Zr3ON3 (space group I-43m), (100) surface / ML-r2SCAN meta-GGA / E_ads of OH (r2SCAN) -1.59 eV
(112)-oriented monoclinic Zn-Ru-Ga compound Zn5Ru5Ga2 surface (space group C2/m) / ML-RPBE / C adsorption energy (RPBE) 1.81 eV
tetragonal calcium rhodium phosphide (CaRhP) (space group I4/m), (101) surface plane / an ML model of the study of adsorption in HSE06 (starting from r²SCAN's structures) / ΔE_ads(H2O) at the HSE06 level -0.82 eV
Zr5Ca4 (space group I4/m), (110) surface / ML-RPBE / RPBE adsorption energy of OH -2.17 eV
(131)-oriented monoclinic Ni-Ir-Pt compound Ni2IrPt2 surface (space group C2/m) / ML-RPBE / RPBE adsorption energy of OH 0.33 eV
(010)-oriented orthorhombic Sc-Pd-In-Ga compound ScPdInGa surface (space group Pnma) / an ML model of the study of adsorption in HSE06+D4 (starting from r²SCAN's structures) / energy of adsorption of oxygen from D4-corrected HSE06 -1.87 eV
Co2Si48Mo11Ir11 (space group P2/m), (11-3) surface / an ML model of the study of adsorption in HSE06 (starting from r²SCAN's structures) / adsorption energy E_ads of S at the HSE06 level -1.37 eV
tetragonal scandium aluminum oxide (Sc4Al2O) (space group I4/mmm), (100) surface plane / ML-RPBE / RPBE adsorption energy of OOH 1.65 eV
LaZn2Al2 (space group P4/nmm), (112) surface / ML-RPBE / O adsorption energy (RPBE) -1.74 eV
Ta4Ir2Si5 (space group P2/m), (100) surface / ML-r2SCAN meta-GGA / r2SCAN-calculated hydrogen adsorption energy ΔE_H -0.55 eV
LaNi2Sb2 (space group P4/nmm), (112) surface / an ML model of the study of adsorption in HSE06 (starting from r²SCAN's structures) / ΔE_ads(NH3) at the HSE06 level -0.95 eV
(210)-oriented cubic molybdenum surface (space group Fm-3m) / an ML model of the study of adsorption in HSE06+D4 (starting from r²SCAN's structures) / energy of adsorption of sulfur from D4-corrected HSE06 -3.22 eV
Mn5Se8 (space group R-3m), (10-14) surface / ML-RPBE / RPBE adsorption energy of CO -0.44 eV
(100)-oriented orthorhombic W-Fe-Co compound WFeCo2 surface (space group Ama2) / ML-r2SCAN meta-GGA / r2SCAN-calculated fluorine adsorption energy ΔE_F -1.34 eV
monoclinic lanthanum rhodium carbide (LaRhC2) (space group Cc), (010) surface plane / an ML model of the study of adsorption in HSE06 (starting from r²SCAN's structures) / adsorption energy E_ads of H at the HSE06 level -0.74 eV
tetragonal iron gallium silicide (Fe5Ga2Si) (space group I4/mmm), (100) surface plane / ML-RPBE / C adsorption energy (RPBE) 1.45 eV